1. tetragonal CeZrGe (space group I4/mmm, #139): ML-r2SCAN meta-GGA plasma frequency 2.5 eV
2. Ba2PdTaN (space group P4/nmm): ML-r2SCAN+rVV10 plasma frequency 2.9 eV
3. monoclinic Ac₄YTe₇ (space group Cm, #8): ML-r2SCAN+rVV10 plasma frequency 1.8 eV
4. monoclinic Hf₈Zr₄Pt₃Rh₉ (space group Pm, #6): ML-r2SCAN meta-GGA plasma frequency 2.8 eV
5. tetragonal MgYCoMnS₅ (space group P4mm, #99): ML-r2SCAN+U plasma frequency 2.0 eV
6. tetragonal Ti₄Os₃ (space group I4/mmm, #139): ML-r2SCAN, from the Fermi surface mean intraband plasma frequency 3.6 eV
7. trigonal LaSc₂Si (space group P3̄m1, #164): ML-r2SCAN meta-GGA plasma frequency 2.2 eV
8. Hf4Mn8Cu4AgMo (space group Amm2): ML-r2SCAN meta-GGA plasma frequency 1.7 eV